Estimates, from a fitted model

For each compound: ML-estimated lattice part of the thermal conductivity [W/(m K)]; ML-estimated formation enthalpy [eV/atom]; ML-estimated volume modulus [GPa]; ML-estimated highest phonon frequency [cm⁻¹]; ML-estimated isotropic shear modulus [GPa]
Tb4Si3Te12: 0.98 -0.9 35.3 373 17.6
RuC3: 94 0.36 242 1332 136
Sc0.7857Mn0.0243CoSb: 4.58 -0.69 111 275 64
Ca0.98Fe2.4Ru1.6Sb12.08: 1.53 -0.23 94 261 53
orthorhombic Sr5In2Bi6 (Pnma, #62): 0.66 -0.77 34.5 153 17.8
Fe0.005Pb0.995Se: 1.76 -0.50 52 40.4 25.9
CdZn2As2: 0.97 -0.22 62 213 25.1
Se0.85S0.15: 1.49 0.01 14.1 357 9.4
ZnBi2Se: 1.39 -0.29 40.2 168 16.0
Gd3Mg0.375Co0.125SiS7: 1.19 -1.9 70 529 31.0
GaS0.7Se0.3: 13.5 -1.0 33.4 356 20.5
EuTeBr: 1.01 -1.8 31.4 168 14.5
Ca5Cu2Sb6: 1.72 -0.80 46.0 212 25.9
ZnCr10P3: 8.3 -0.37 154 435 92
Eu5Ga2Te6: 0.94 -1.5 35.1 155 20.6
CuIn0.7Al0.3Te2: 3.71 -0.37 45.9 300 20.9